Estimates only: a machine-learned model predicted what each named method would give, and no value below is a calculation or measurement. Some random noise has been added.

In the case of the nearest-neighbour pair of the Au_Si substitutional defect and Sr at a site normally held by Si in silicon, the binding energy (drop in energy from two distant neutral defects to one neutral pair) from ML-predicted HSE06 is 1.82 eV.
The incremental binding energy (separate cluster and interstitial minus the combined complex, all neutral) obtained with ML-predicted HSE06 for a dopant-vacancy complex of composition AlV in germanium with F at an interstitial site attached is about 2.16 eV.
In the case of the complex formed when an extra Zn atom between lattice sites joins a vacant site bordered by one C in substitutional positions in Ge (Fd-3m) (remark: all defects neutral), the interstitial-to-cluster binding energy from ML-predicted HSE06 is 5.3 eV.
For reference, the ML-predicted HSE06 defect binding energy (pair and separate parts all uncharged, positive means bound) for a substitutional Cd atom adjacent to Pt on the Si sublattice in silicon is 0.6 eV.
Our ML-predicted HSE06 estimate of the pairing energy (isolated neutral defects minus neutral pair, positive if bound) for a single Na interstitial in the first coordination shell of substitutional Ru on the Si site in SiGe, ordered as zinc blende (the real alloy is random) is 1.43 eV.
In the case of the first-neighbour pair formed by a single Sc atom replacing Si and As on the Ge sublattice in SiGe, the defect binding energy (pair and separate parts all uncharged, positive means bound) from ML-predicted HSE06 is about 1.95 eV.
System: H at an interstitial site attached to the vacancy-centred NV cluster in Ge (Fd-3m); functional: ML-predicted HSE06; interstitial trapping energy (energy before capture minus energy after, neutral charge states throughout): 2.4 eV.
Evaluating the binding energy (drop in energy from two distant neutral defects to one neutral pair) for a pair of adjacent defects in SiGe, ordered as zinc blende (the real alloy is random) comprising interstitial Sc and Pd at a site normally held by Si with ML-predicted HSE06 gives 2.3 eV.
The ML-predicted HSE06 prediction for the binding energy (drop in energy from two distant neutral defects to one neutral pair) of As occupying one Si site as a nearest neighbour of Ru on the Ge sublattice in SiGe, ordered as zinc blende (the real alloy is random) is 1.3 eV.
The ML-predicted HSE06 value of the pairing energy (isolated neutral defects minus neutral pair, positive if bound) for germanium with the Na_i defect sitting right next to a single Ni atom replacing Ge is about 1.11 eV.
ML-predicted HSE06 puts the trapping energy (energy released when the neutral cluster binds one more neutral interstitial) for vanadium at an interstitial site held at a vacancy with two In on neighbouring lattice sites in germanium at about 2.1 eV.
What does ML-predicted HSE06 give for the complex binding energy (sum of the two neutral formation energies minus that of the neutral pair) of Al substituting for Ge immediately neighbouring the Al_Ge substitutional defect in SiGe, ordered as zinc blende (the real alloy is random)? 0.3 eV.
What does ML-predicted HSE06 give for the interstitial trapping energy of the H interstitial bound to the vacancy-centred Ga2V cluster in germanium (remark: all defects neutral)? about 1.8 eV.
Here the pair dissociation energy (energy needed to split the neutral pair into isolated neutral defects) for the Se-on-Si substitution next to the Hf interstitial in Si is given by ML-predicted HSE06 as about 1.1 eV.
With exchange and correlation described by ML-predicted HSE06, the pair binding energy (energy of the isolated neutral defects minus that of the neutral pair) for one Cu atom in place of a host Si atom in the first coordination shell of interstitial Co in SiGe, ordered as zinc blende (the real alloy is random) is 1.6 eV.
Next is the nearest-neighbour configuration of one Zr atom in an interstitial position and the Co_Si substitutional defect in SiGe, where ML-predicted HSE06 puts the neutral complex binding energy at 2.8 eV.
With ML-predicted HSE06, the total vacancy-dopant binding energy for a vacancy whose nearest neighbours include one Mg and three N in Si (Fd-3m) (remark: all defects neutral) is about 9.1 eV.
